Task: estimate the ML-r²SCAN+rVV10 result for a tetragonal Sn(110)/monoclinic Ta<sub>2</sub>O<sub>5</sub>(100) stack (remark: this method failed a lab check).
Answer: work of separation 0.46 J/m²

Q: What does ML-r²SCAN+rVV10 give for a trigonal CuScS<sub>2</sub>(11-20)/orthorhombic Cu<sub>2</sub>GeTe<sub>3</sub>(101) stack (remark: this method failed a lab check)?
A: The work of separation is 0.68 J/m².